{"compound": "Sn3PtFe4La2", "space_group": "P-4m2", "method": "ML-r2SCAN", "imaginary part of the dielectric constant at a wavelength of 633 nm": 17}